Estimates, from a fitted model

For each compound: ML-estimated formation energy [eV/atom]; ML-estimated thermal conductivity [W m⁻¹ K⁻¹]
KAs3O8 is -1.58 4.06
Mg2N is -0.71 60
TiCuO3 is -2.30 4.08
Cu0.4Cd0.6AsO5.5H4 is -1.20 2.15
Al2GaF9 is -3.64 7.8
SeI4 is 0.03 0.62
EuBr3 is -2.03 1.14
Cs5O3 (I4/mcm) is -1.21 0.96